To the reader: each result here is what a machine-learned model estimates the named functional would give, not a calculation or measurement. Some random noise has been added.

We report the surrogate HSE06 association energy (neutral defects, energy cost of separating the pair) for Hf in an interstitial position next to Co in an interstitial position in tetragonal strontium titanium oxide as about 0.33 eV.
Surrogate HSE06 | the (C_Se–Cl_i) defect complex in 2H-tungsten diselenide | binding energy (positive if they attract) (between neutral defects) | about 2.62 eV
Based on surrogate r2SCAN, the dopant segregation energy for an interface between Zn (hcp) and SiGe(110) containing the Fe interstitial (remark: an idealized interface) is estimated at -1.9 eV.
Going by surrogate HSE06, the pairing energy for neutral defects (positive = bound) for the (Ti_Ge–Au_i) defect complex in diamond-cubic Ge should be 2.32 eV.
When a single W interstitial at the interface between Hf and Si(110) (remark: an idealized interface) is treated with surrogate r2SCAN, the dopant segregation energy is -4.0 eV.
System: Ag on Ge's site next to interstitial Ru in diamond-cubic Ge (Fd-3m); functional: surrogate HSE06; binding energy (positive if bound) for neutral defects: about 1.22 eV.
In the case of P at a site normally held by Mo with the Mo vacancy as its nearest neighbour in monolayer MoSe2 (remark: all defects neutral), the defect-pair binding energy from surrogate HSE06 is about 1.9 eV.
Surrogate r2SCAN+rVV10 | V(110) bonded to V-terminated V2AlC(0001) (211 MAX type) with 5.2 O atoms per square nanometre in between (remark: this method has passed no lab check, and failed one on pairs that react) | work of separation (relaxed, with the impurity staying on whichever surface gives the lower energy) | 4.5 J m⁻²
Question: For a substitutional Cr atom complexed with a substitutional H atom (Cr_Ge–H_Ge) in diamond-cubic germanium (Fd3̄m), what is the pair binding energy (neutral defects, isolated defects minus complex) in surrogate HSE06? Answer: about 1.5 eV.
The surrogate r2SCAN+rVV10 data give the interfacial work of separation for the Cr(110)/HfO2(101) (tetragonal zirconia structure) interface with 8.0 atoms of B per square nanometre (remark: this method failed a lab check: a work of adhesion's change between two substrates) as 1.3 J m⁻².
For reference, the surrogate HSE06 association energy (neutral defects, positive means attraction) for the complex formed by a cobalt interstitial defect and substitutional indium on the zirconium site (Co_{i}–In_{Zr}) in ordered Hf0.5Zr0.5O2 (Pc, No. 7, long-range-ordered alloy) is about 5.1 eV.
For interstitial Mn at an interface site in the NbAu2/Si(111) stack (remark: an idealized interface), surrogate r2SCAN gives the best-site segregation energy as about -1.8 eV.
The short answer is that the surrogate r2SCAN relaxed adhesion energy (work per area to split the interface, minimized over which surface keeps the impurity) for ZnTiO3(0001) (ilmenite type) coated with Ir(111), with S at 1/2 monolayer coverage at the boundary (remark: not checked against measurements) is 0.10 J m⁻².
For reference, the surrogate r2SCAN+rVV10 relaxed separation work (lower of the values for leaving the impurity on the film or on the substrate) for the Ir(001)/Nb2C(01-11) (anti-CdI2 type) stack with 9.6e14 C atoms per square centimetre between the layers (remark: this method has passed no lab check, and failed one on pairs that react) is about 4.5 J m⁻².
